{"formula": "LuGaFe2Rh2", "sg": "Pmmm", "xc": "ML-DFT (r2SCAN)", "Poisson ratio": 0.325}
{"formula": "tetragonal Y₂Tl₄MgSi₃", "sg": "P4̄m2", "xc": "ML-DFT (r2SCAN)", "Poisson ratio": 0.366}